Values estimated by a neural network for materials that may not exist:

Crystal	Symmetry	Case	Functional	Remark	Result
Bi2TeSe5	Cmcm	neutral Se vacancy	ML-r²SCAN+rVV10	-	change in net spin moment caused by a single vacancy 0.00 μB
Hf18Zn5Ag3As6Ru3	P1, #1	-	ML-r2SCAN meta-GGA	-	density ρ 12 g/cm^3
NbNa5S4Cl2	Amm2, #38	-	ML-r²SCAN+rVV10	-	E(VB) − E(VB−1) 0.13 eV
Sn3V2Sc2Lu4O20	Cmc21, #36	-	ML-r2SCAN meta-GGA	-	logarithmic derivative of the magnetic moment with respect to volume 0.4
VRb2OF5	I4mm, #107	-	ML-r²SCAN+U	-	electron effective mass along c 24 m_e
CoFeB metallic glass (atomic ratio Co:Fe:B = 43:32:25)	-	-	ML-r2SCAN meta-GGA	a learned potential made the glass	average bond length d_avg 2.41 Å
V2SbO6	P42/mnm, #136	-	ML-r2SCAN meta-GGA	-	formation energy E_f calculated with spin–orbit coupling (SOC) -2.2 eV/atom
NbIr3Zn2	P-3m1	-	ML-r2SCAN meta-GGA	-	ratio of bulk to shear moduli (K/G) 3.1